# Predictions of a model fitted to DFT for real and hypothetical materials (not first-principles results)

We ran ML-r²SCAN+rVV10 on a film of Ni(111) on WSi-terminated W5Si3(110) (remark: this method failed a lab check) and found that its W_sep is 4.81 J/m^2.